Estimates, from a fitted model

OK so CsYSe2 has an ML-estimated band-gap energy of 3.31 electron volts.

OK so Ca0.94Ba0.06O has an ML-estimated band-gap energy of 6.40 electron volts.

OK so Ir0.08Sn0.92O2 has an ML-estimated band-gap energy of 3.19 electron volts.

OK so orthorhombic H42Bi2Mo18I9N3 (Pnma) has an ML-estimated band-gap energy of 0.78 electron volts.

OK so SnTe3As2 has an ML-estimated band-gap energy of 0.60 electron volts.

OK so In1.76Al0.24CdSe4 has an ML-estimated band-gap energy of 1.65 electron volts.

OK so Mo0.07W0.93S2 has an ML-estimated band-gap energy of 2.11 electron volts.

OK so Zn0.61Cd0.39S has an ML-estimated band-gap energy of 3.11 electron volts.